Estimates from a network trained on simulations for materials that may not exist (not calculations):

face-centered cubic aluminum, titanium dissolved at low concentration
functional: ML-DFT-r2SCAN
solution energy relative to the elemental solute: -1.15 eV

amorphous SiO2/HfO2 with a mixed-oxide dipole layer (50% Li, 50% Mg)
functional: ML-DFT-r2SCAN
remark: a learned potential made the glass; this method failed a lab check; the HfO2 is largely crystalline
threshold voltage shift: -0.658 V

Ca–Zr–Ti–Pd amorphous alloy (69 at.% Ca, 16 at.% Zr, 10 at.% Ti and 5 at.% Pd)
functional: ML-DFT-r2SCAN
remark: a learned potential made the glass
energy of formation: 0.12 eV/atom

GaTaLa2Li5NaO10 (Cm, No. 8)
functional: ML-DFT-r2SCAN
estimated E_gap: 4.09 eV

magnesium nickel technetium oxide (Mg13Ni4TcO18) (P4/nmm, No. 129)
functional: ML-DFT-r2SCAN
remark: without LO-TO splitting
maximum zone-center phonon frequency (no LO-TO splitting): 646 cm-1

lithium yttrium protactinium oxide (Li3Y3PaO12) (P-1, No. 2)
functional: ML-DFT-r2SCAN
valence-band hole effective mass: 5.4 m_0

WC-terminated W2C(110) (ζ-Fe2N structure)–Bi(0001) interface
functional: ML-r2SCAN+rVV10
remark: this method failed a lab check
interfacial work of separation: 1.62 J/m^2

a-SiMgAlOx (Si:Mg:Al = 38:34:28)
functional: ML-DFT-r2SCAN
remark: a learned potential made the glass
estimated bandgap with tail states: 4.21 eV

cesium sodium gallium fluoride (Cs2NaGaF6) (Fm-3m, No. 225), (100) surface plane
functional: ML-DFT-r2SCAN
VBM depth below vacuum: 6.91 eV

YIr2Si2 (I4/mmm), (105) surface
functional: ML-DFT-r2SCAN
surface energy γ: 1.92 J/m^2

NbRh3(110)/monoclinic Ga2O3(100) interface
functional: ML-r2SCAN+rVV10 with HSE06 band edges
remark: this method failed a lab check
Schottky barrier height for electrons: 0.32 eV

BaSe3(001) on a BaSb2O6(10-12) substrate
functional: ML-r2SCAN+rVV10 with HSE06 band edges
band offset VBM(BaSe3) − VBM(BaSb2O6): 2.65 eV

Ga2CuSiTe6 (P3, No. 143)
functional: ML-r2SCAN+rVV10
estimated E_gap: 0.00 eV

GdLuAl2O6 (Pmn21), Al migration by the vacancy mechanism, charge: 2, path: the easiest
functional: ML-HSE06 on a learned potential's paths
E_mig: 2.97 eV

SrGe2O5 (P-1, No. 2)
functional: ML-DFT-HSE06
estimated E_gap: 4.35 eV

amorphous silicon titanium oxide (Si0.76Ti0.24O2)
functional: an ML model of a learned potential
mass density (ρ): 2.42 g/cm³

aluminum molybdenum oxide (Al6MoO12) (R-3, No. 148)
functional: ML-r2SCAN+rVV10
modulus of rigidity: 131 GPa

barium thorium telluride (Ba2ThTe4) (I-42d, No. 122)
functional: ML-r2SCAN+rVV10
heat of formation: -1.83 eV/atom

Be2PoTe (I-42d, No. 122), carbon incorporated on the tellurium sublattice (C_Te)
functional: ML-DFT-HSE06
remark: further charges may be stable
(0/-1) level relative to the valence band maximum: 0.13 eV

interface of La0.5Y0.5Al0.25Sc0.75O3 with PbTiO3, pseudomorphic on LaGa0.25Sc0.75O3(001)
functional: an ML model of a dielectric-dependent hybrid + spin-orbit coupling
remark: this method failed a lab check
band offset CBM(PbTiO3) − CBM(La0.5Y0.5Al0.25Sc0.75O3): -2.84 eV

ScAg7Zn5 (Imm2), (103) surface
functional: ML-DFT-r2SCAN
energy of adsorption of OOH (r²SCAN meta-GGA): 2.21 eV

Ca2Rh2Ga3 intermetallic (C2/m, No. 12), (201) surface plane
functional: ML-DFT-r2SCAN
surface energy γ: 1.07 J/m^2

a-Ga–Ge–Se–S (18 at.% Ga, 4 at.% Ge, 69 at.% Se and 9 at.% S)
functional: ML-r2SCAN+D3
remark: a learned potential made the glass
estimated gap without tail states: 1.36 eV

CuPtGa2 intermetallic (Amm2, No. 38)
functional: ML-DFT-r2SCAN
bulk modulus B0: 141 GPa